# ML estimates (not calculations)

Pd5Au7 (C2/m, no. 12)
functional: ML-r²SCAN+rVV10
plasma frequency: 5.63 eV

Ag5BiSe5 (C2/m, no. 12)
functional: ML-r2SCAN
plasma frequency: 3.36 eV

Ti3Rh4Au (R-3m, no. 166)
functional: ML-r²SCAN, from the Fermi surface
mean plasma frequency: 2.92 eV

Sc6Co5Rh (Cmmm, no. 65)
functional: ML-r2SCAN
plasma frequency: 3.65 eV